Properties predicted by machine learning for known or invented materials (not first-principles results):

Compound	Symmetry	Case	Functional	Remark	Result
Zr	P63/mmc	dilute Si solute	ML-r2SCAN	-	enthalpy of solution from the pure element -0.98 eV
ThSr4O4N	I4/mmm	-	ML-r2SCAN+rVV10	-	K_0 108 GPa
calcium copper vanadium oxide (Ca2CuVO6)	P21/c	-	ML-r2SCAN+U	without LO-TO splitting	top zone-centre optical mode 750 cm-1
Ag6Zn6SbO24As5	P1	-	ML-r2SCAN	-	ε_elec from r2SCAN 3.66
Sr2ZnTeO6	C2/m	-	ML-HSE06	-	predicted band gap E_g 3.52 eV
In0.9375Ga0.0625As0.25P0.75/Al0.625Ga0.375As0.8125P0.1875 on GaAs(001)	-	-	ML-HSE06+SOC	this method failed a lab check	valence band offset ΔE_v (positive if lower in the second layer) 0.27 eV
a-Ta2O5–TiO2–Al2O3 (51.2 mol% Ta2O5, 42.5 mol% TiO2, 6.3 mol% Al2O3)	-	-	ML-r2SCAN+rVV10	a learned potential made the glass	material density 6.51 g/cm^3
Pd	Fm-3m	Fe in dilute solid solution	ML-r2SCAN	-	enthalpy of solution from the pure element -0.81 eV
ordered Sr0.5Ca4.5Al	Cmm2	-	ML-r2SCAN	-	modulus of rigidity (G) 12.1 GPa
TmSnAu	P-62m	-	ML-r2SCAN	-	modulus of rigidity (G) 36.5 GPa
calcium indium aluminum sulfide (Ca2InAlS5)	Cmc21	-	ML-r2SCAN	-	modulus of rigidity (G) 25.5 GPa
Ba10Li5Zn6In9 intermetallic	Cm	-	ML-r2SCAN+rVV10	-	K_0 26.2 GPa